Estimates from a network trained on simulations (not simulated directly)

With ML-r²SCAN+D4, we obtain for the (110) surface of CdZn2Se3 in Cmc21 a VBM depth below vacuum of 6.04 eV.